GaAsSb (56.25% Sb)/AlP heterojunction (substrate: InP(001))
functional: ML-HSE06 with spin–orbit coupling
remark: this method failed a lab check
conduction band offset of AlP with respect to GaAs0.4375Sb0.5625: -0.3 eV

AlAs0.3125P0.6875/GaAs on GaAs(110)
functional: ML-HSE06 with spin–orbit coupling
remark: this method failed a lab check
conduction band offset of GaAs with respect to AlAs0.3125P0.6875: 0.1 eV

In0.1875Al0.8125As0.3125P0.6875/Zn0.25Mg0.75S0.6875Se0.3125 heterojunction (substrate: InAs(110))
functional: ML-HSE06 with spin–orbit coupling
remark: this method failed a lab check
conduction band offset of Zn0.25Mg0.75S0.6875Se0.3125 with respect to In0.1875Al0.8125As0.3125P0.6875: 0.2 eV

In0.0625Ga0.9375As0.8125Sb0.1875/AlP heterojunction (substrate: GaP(001))
functional: ML-HSE06 with spin–orbit coupling
remark: this method failed a lab check
conduction band offset of AlP with respect to In0.0625Ga0.9375As0.8125Sb0.1875: -0.4 eV